formula  space group  system  method  remark  result
single-layer PbI2 on a TaC(100) electrode  -  -  ML-r2SCAN+rVV10  -  rigid work of separation 0.36 J m-2
ekanite (Ca2ThSi8O20)  -  Li dopant on a Ca site  ML-HSE06  further charges may be stable  acceptor level (-1/0) above Ev 1.16 eV
Ti3SiC2(0001) (P6_3/mmc) contact on AlGaN2(100) (Pmc2_1) [wurtzite (11-20)], coincidence cell 3  -  -  ML-r2SCAN+rVV10 with HSE06 band edges  this method failed a lab check  n-type barrier height 1.41 eV
ThMn2Ge2  I4/mmm  (103) surface  ML-RPBE  -  RPBE adsorption energy of C 2.79 eV
Mg(0001) (P6_3/mmc) contact on Rb2O(111) (Fm-3m)  -  -  ML-r2SCAN+rVV10 with HSE06 band edges  this method failed a lab check  n-type barrier height 2.14 eV
amorphous Fe56Al44 oxide  -  -  ML-r2SCAN+rVV10  a learned potential made the glass  E_form -2.62 eV/atom
C12H6N4O2Zn  Pc  -  ML-r2SCAN+rVV10  -  bulk elastic modulus 19.5 GPa
indium phosphide  F-43m  Sn dopant on an In site  ML-r2SCAN+rVV10 with HSE06 band edges  further charges may be stable  donor level (0/+1) above Ev 1.39 eV
RbTl2Bi  Fm-3m  -  ML-r2SCAN+rVV10  -  free-carrier plasma frequency 4.68 eV
CoAl on ZnTe(110)  -  -  ML-r2SCAN  -  interface energy 1.41 J m-2
In0.75Ga0.25As/In0.25Al0.6875Ga0.0625As0.5625Sb0.4375 on In0.75Al0.25As(001)  -  -  ML-HSE06 + SOC  this method failed a lab check  CBM of the second layer relative to the first layer 1.10 eV
Ba2CeWO6  P-1  -  ML-r2SCAN+U  -  G-modulus 42.0 GPa
a-Al0.39Mg0.38Si0.17Ti0.06O1.425  -  -  an ML model of a learned potential  -  specific mass 2.81 g/cc
monolayer SnS on NbS2  -  -  ML-r2SCAN+rVV10  -  rigid work of separation 0.49 J m-2
Rb3SbS4  Cmc2_1  -  ML-r2SCAN+rVV10  -  mh* 3.9 mₑ
Pbam PbZrO3(001) on I-4 Cu2ZnSnS4(001), fit 2  -  -  ML-r2SCAN+rVV10 with HSE06 band edges  -  VBM of the film relative to the substrate -1.09 eV
a-Ta0.64B0.18Ti0.18O2.23  -  -  ML-r2SCAN with HSE06's shift  a learned potential made the glass; this method failed a lab check  predicted Tauc bandgap Eg 4.47 eV
a-TeSiAlOxNy (Te:Si:Al = 52:42:6, O:N = 50:50)  -  -  ML-r2SCAN+rVV10  a learned potential made the glass  E_form -1.23 eV/atom
largely disordered Sc3Os deposited on SiO2  -  -  ML-r2SCAN  a learned potential made the glass  unrelaxed work of adhesion 3.83 J m-2
Li2Si2H2Se2S  P-3m1  -  ML-HSE06  -  predicted band gap Eg 2.90 eV
Bi3TeCl7  P3m1  -  ML-r2SCAN+rVV10  -  conduction-band effective mass 0.58 mₑ
CuSGaSe3  Cm  -  ML-r2SCAN  -  low-frequency dielectric constant 12.2
Ni2Si(100) (Pnma)/NbO(100) (Pm-3m) stack  -  -  ML-r2SCAN+rVV10  this method failed a lab check  work of separation W_sep 4.38 J m-2
a-AlYMgSiOxNy (Al:Y:Mg:Si = 52:23:15:10, O:N = 68:32)  -  -  ML-r2SCAN+rVV10  a learned potential made the glass  E_form -2.66 eV/atom
BaSbO2Cl  Cmcm  -  ML-r2SCAN+rVV10, averaged at 300 K  -  mean hole effective mass mh* 3.02 mₑ
La2IrGe2  C2/m  -  ML-r2SCAN  -  formation enthalpy -0.93 eV/atom
Ca2ZnAl  R3m  -  ML-r2SCAN+rVV10  -  free-carrier plasma frequency 4.06 eV
β-(InxGa1−x)2O3 (x = 0.25)–β-(InxGa1−x)2O3 (x = 0.125) heterointerface (substrate: β-Al0.25In0.5Ga1.25O3(−201))  -  -  an ML model of a dielectric-dependent hybrid + SOC  this method failed a lab check  VBM of the first layer relative to the second layer 0.12 eV
Gd2SiAt2  P-3m1  -  ML-r2SCAN  -  optical dielectric constant 11.7
a-Al0.7Si0.2Y0.1O1.6  -  -  ML-r2SCAN+rVV10  a learned potential made the glass  Young's modulus (Y) 127 GPa
B2Cr3O12  Fddd  -  ML-r2SCAN  -  conduction-band effective mass 5.3 mₑ
Ra3Ru2O9  R-3c  (10-14) surface  ML-r2SCAN  -  surface energy σ 0.49 J m-2